Compound & Functional & Remark & ΔV$_{th}$ [V] \\
\hline
SiO$_{2}$/HfO$_{2}$ (amorphous, oxide dipole layer with Ba/Be = 75/25) & ML-r2SCAN & a learned potential made the glass; this method failed a lab check; the HfO2 is largely crystalline & -1.161 \\
SiO$_{2}$/HfO$_{2}$ (amorphous, oxide dipole layer with Li/Sc = 50/50) & ML-r2SCAN & a learned potential made the glass; this method failed a lab check; the HfO2 is largely crystalline & -0.590 \\
SiO$_{2}$/HfO$_{2}$ (amorphous, oxide dipole layer with Bi/Gd = 75/25) & ML-r2SCAN & a learned potential made the glass; this method failed a lab check; the HfO2 is largely crystalline & -0.667 \\
SiO$_{2}$/HfO$_{2}$ (amorphous, oxide dipole layer with Po/Al = 75/25) & ML-r2SCAN & a learned potential made the glass; this method failed a lab check; the HfO2 is largely crystalline & -0.754 \\